Surrogate-model predictions

Mo5Si3(101) with a Zr(0001) overlayer by surrogate r2SCAN+rVV10 (remark: this method has passed no lab check, and failed one on pairs that react) → reversible work per unit area to separate the interface into two free surfaces 4.38 J/m2
Ru(10-10) [P63/mmc] grown on PtS(110) [P42/mmc] by surrogate r2SCAN+rVV10 (remark: this method failed a lab check: work of separation) → work per unit area to separate the interface into two free surfaces 3.04 J/m2
I4/mmm NbGa3(101) on R-3c Ni3C(01-12) by surrogate r2SCAN+rVV10 → work per unit area to separate the interface into two free surfaces 4.07 J/m2
LaZn5(11-21) [P6/mmm] grown on V(110) [Im-3m] by surrogate r2SCAN+rVV10 → work per unit area to separate the interface into two free surfaces 3.21 J/m2
P63/mcm Ti5Si3(10-10) on R-3m NaHF2(01-12) by surrogate r2SCAN+rVV10 (remark: this method failed a lab check: work of separation) → work per unit area to separate the interface into two free surfaces 1.1 J/m2
Ir(100) [Fm-3m] grown on ZrO2(11-1) [P21/c] by surrogate r2SCAN+rVV10 (remark: this method failed a lab check: work of separation) → work per unit area to separate the interface into two free surfaces 1.64 J/m2
Sr-terminated SrMoO3(001) with a CuZn(110) overlayer by surrogate r2SCAN+rVV10 (remark: this method has passed no lab check, and failed one on pairs that react) → reversible work per unit area to separate the interface into two free surfaces 1.17 J/m2
PdS(110) [P42/m] grown on YNiBi(110) [F-43m] by surrogate r2SCAN+rVV10 → work per unit area to separate the interface into two free surfaces 1.89 J/m2
PdHg(110) [P4/mmm] grown on Ti5Se4(110) [I4/m] by surrogate r2SCAN+rVV10 → work per unit area to separate the interface into two free surfaces 1.14 J/m2
Nb5Te4(100) [I4/m] grown on SrTe(100) [Fm-3m] by surrogate r2SCAN+rVV10 (remark: this method failed a lab check: work of separation) → work per unit area to separate the interface into two free surfaces 0.17 J/m2
PtSn2(111) [Fm-3m] grown on NiAl(110) [Pm-3m] by surrogate r2SCAN+rVV10 → work per unit area to separate the interface into two free surfaces 1.74 J/m2
Ag2F(01-11) [P-3m1] grown on Ti8C5(01-12) [R-3m] by surrogate r2SCAN+rVV10 → work per unit area to separate the interface into two free surfaces 2.66 J/m2
FeCo(110) [Pm-3m] grown on ZrIr3(110) [Pm-3m] by surrogate r2SCAN+rVV10 → work per unit area to separate the interface into two free surfaces 5.02 J/m2
PdCu3(110) [Pm-3m] grown on Au(111) [Fm-3m] by surrogate r2SCAN+rVV10 → work per unit area to separate the interface into two free surfaces 2.98 J/m2
Ag2O(100) [Pn-3m] grown on PrOBr(001) [P4/nmm] by surrogate r2SCAN+rVV10 → work per unit area to separate the interface into two free surfaces 0.57 J/m2
ThTe(111) [Pm-3m] grown on CoSn2(100) [I4/mcm] by surrogate r2SCAN+rVV10 → work per unit area to separate the interface into two free surfaces 2.64 J/m2